Surrogate-model predictions

compound & theory & remark & ideal work of separation (W$_{sep}$) [J m-2] \\
\hline
LuRh$_2$(100) (Fd$\bar{3}$m)/GaP(110) (F$\bar{4}$3m) interface & ML-r²SCAN+rVV10 & this method failed a lab check: work of separation & 2.6 \\
Pnma PtGe(011) on P4/mmm FePt(101) & ML-r²SCAN+rVV10 & - & 2.4 \\
Fm-3m TaN(100) on C2/c SrGeO3(10-1) & ML-r²SCAN+rVV10 & this method failed a lab check: work of separation & 1.1 \\
Nb(100) (Im$\bar{3}$m)/Ni$_3$Si(100) (Pm$\bar{3}$m) interface & ML-r²SCAN+rVV10 & - & 4.6 \\
VNi$_3$(001) (I4/mmm)/Mn$_2$Au(110) (I4/mmm) interface & ML-r²SCAN+rVV10 & - & 4 \\
ZrRu(110) (Pm$\bar{3}$m)/Ta$_2$Si(211) (I4/mcm) interface & ML-r²SCAN+rVV10 & - & 4.2 \\
ZrIr$_3$(100) (Pm$\bar{3}$m)/TiAl$_3$(112) (I4/mmm) interface & ML-r²SCAN+rVV10 & - & 5.2 \\
Mg(10$\bar{1}$0) (P6$_3$/mmc)/LaMg$_2$(100) (Fd$\bar{3}$m) interface & ML-r²SCAN+rVV10 & - & 1.5 \\